Task: estimate the ML-r2SCAN result for MgSi3HgP3Se5 [P-42m].
Answer: maximum e_33 over all directions 0.09 C m⁻²